Properties predicted by machine learning for possibly hypothetical materials (not first-principles results):

ML-DFT-r2SCAN gives trigonal SrZn(SO₄)₂ (P-3) an electron Frohlich coupling of 3.59. ML-r2SCAN+U gives triclinic La₂SbCrO₆ (P-1) an elastic constant (C12) of 114 GPa. ML-DFT-r2SCAN gives monoclinic CaMoO₄ (P2₁/c) (at a temperature of 300 K) a median speed (heat carriers) of 2.15 km/s. ML-DFT-r2SCAN predicts that triclinic Ba₂Ra₃Ge₅F₃₀ (P1) has a density of 5.12 g/cm³. ML-DFT-r2SCAN gives monoclinic Ni₈Sb₂S (C2/m) an interband ε2 (3 eV) of 10.8. ML-DFT-r2SCAN predicts that MgRhIrGa (F-43m) has a largest spin moment within a sphere of 0.25 μB. ML-r2SCAN+rVV10 predicts that the nickel disilicide (110)/platinum (111) interface (remark: this method failed a lab check) has a work of adhesion (at most twice the metal's surface energy) of 4.13 J/m². ML-DFT-r2SCAN predicts that monoclinic MnPt₁₁Ge₂₄ (P2/m) has a mean interband ε2 from 800 to 2500 nm of 34.3.